Values estimated by a neural network for materials that may not exist (not first-principles results).

When amorphous Al38Ti35Sn27 oxide is calculated with ML-r2SCAN meta-GGA (remark: a learned potential made the glass), the ε(0) is 15.6.
We ran ML-r2SCAN+rVV10 on Ge2Te3 (P-1) (temperature: 300) and found that its direction-averaged phonon thermal conductivity of the isotopically pure crystal at room temperature from the Boltzmann transport equation with r2SCAN is 0.48 W/(m K).
When the (111) cubic Fe2Hf surface (Fd-3m, #227) is calculated with ML-r2SCAN meta-GGA, the H adsorption energy (r2SCAN) is -0.94 eV.
When LaScO3(001) (orthorhombic perovskite type) with a Sr(111) overlayer is calculated with ML-r2SCAN+rVV10 with HSE06 band edges, the n-SBH is 1.34 eV.
We ran ML-HSE06 hybrid DFT on a Co dopant on a Ti site in orthorhombic barium titanium sulfide (BaTiS3) (Pnma, #62) (remark: further charges may be stable) and found that its transition level ε(0/1-) measured from the VBM is 0.27 eV.
We ran ML-RPBE on the (20-21) hexagonal Ru2FeHo3C6 surface (P-6m2, #187) and found that its adsorption energy of atomic nitrogen at the GGA-RPBE level is -0.93 eV.
When the (211) tetragonal Hf6CN2 surface (P4_2/mnm, #136) is calculated with ML-r2SCAN meta-GGA, the γ_surf is 2.45 J m⁻².
We ran ML-r2SCAN meta-GGA on hexagonal La5AgS8 (P-62m, #189) and found that its hole mass is 1.49 m₀.
We ran ML-r2SCAN meta-GGA on orthorhombic AuSrAs2 (Cmcm, #63) and found that its ΔEf is -0.66 eV/atom.
When the (110) tetragonal Zn2Au2Cs surface (I4/mmm, #139) is calculated with ML-r2SCAN meta-GGA, the work function is 2.95 eV.
When crystalline MoTaN2 on top of a-ZrO2 is calculated with ML-r2SCAN meta-GGA (remark: a learned potential made the glass), the unrelaxed work of adhesion is 2.44 J m⁻².
We ran ML-r2SCAN meta-GGA on tetragonal Ti4BaN4 (P-42m, #111) and found that its bulk modulus B0 is 143 GPa.
When a-HfO2-Y2O3-PbO-ZrO2 (29.4 mol% PbO, 17.6 mol% Y2O3 and 12.9 mol% ZrO2, balance HfO2) is calculated with ML-r2SCAN+rVV10 (remark: a learned potential made the glass), the material density is 7.56 g/cm^3.
We ran ML-DFT (PBEsol) on the (10-11) surface of FeScO2 (R-3m) and found that its γ_surf is 1.08 J m⁻².
We ran ML-r2SCAN meta-GGA on SrPtSn2 (P21/m) and found that its modulus of rigidity is 26.4 GPa.
When the Bi–Ca exchange defect in hexagonal Bi3Ca5 (P6_3/mcm, #193) (charge: 0) is calculated with ML-r2SCAN+rVV10, the ΔE for site exchange of a nearby atom pair is 4.92 eV.